Machine-learning estimates, not calculations

Within ML-predicted r2SCAN+rVV10, TiAl(101) [P4/mmm] grown on Y3TaO7(110) [C2221] (remark: this method failed a lab check: work of separation) is found to have an ideal work of separation (W_sep) of 1.96 J/m2.

P4/nmm LaOF(100) on R-3m CuGaO2(01-12) was studied in ML-predicted r2SCAN+rVV10, where its ideal work of separation (W_sep) equals 0.84 J/m2.

Within ML-predicted r2SCAN+rVV10, Fm-3m Cu(110) on Pm-3m TbHg(110) is found to have an ideal work of separation (W_sep) of 2.76 J/m2.

Within ML-predicted r2SCAN+rVV10, Ir(111) [Fm-3m] grown on Sc3InN(111) [Pm-3m] is found to have an ideal work of separation (W_sep) of 5.05 J/m2.

Within ML-predicted r2SCAN+rVV10, Ti3Ge(110) [I-4] grown on TiGe2(010) [Fddd] is found to have an ideal work of separation (W_sep) of 2.85 J/m2.

Within ML-predicted r2SCAN+rVV10, Sb(0001) on B-terminated aluminium diboride-type YB2(0001) (remark: this method has passed no lab check, and failed one on pairs that react) is found to have a separation work of 1.53 J/m2.

La2BiO2(103) [I4/mmm] grown on Ru(10-11) [P63/mmc] was studied in ML-predicted r2SCAN+rVV10, where its ideal work of separation (W_sep) equals 2.35 J/m2.

Within ML-predicted r2SCAN+rVV10, Ba2PCl(0001) [R-3m] grown on Na2HgO2(001) [I4/mmm] is found to have an ideal work of separation (W_sep) of 0.14 J/m2.